Estimates, from a fitted model

Columns: ML-estimated relative permittivity; ML-estimated band gap [eV]
Bi3FeO6 is 32 2.21
Zn3SeO6 is 10 3.91
Ta2W4O13 (space group P-1) is 22 0.75
CsGe3I7 is 18 2.15
Sr2LaTaO6 is 29 4.58
La9Y4ClO19 is 18 5.41
Na0.2496Li2.8704PO4 is 6.3 7.78
PbSn0.13Ti0.87O3 is 140 3.73
Si3Bi2O9 is 9 4.75
Ca4LaGa3O10 is 14 4.95
ZnHg4N2O2 is 17 1.30
Ba3MnO4 is 19 2.50
K0.2Na0.8ClO3 (space group P2_13) is 5.4 7.53
GeSn7O16 is 13 3.84
NdN2 (space group C2/m) is 23 0.88
K6Ca3V2Hg3O14 is 10 3.17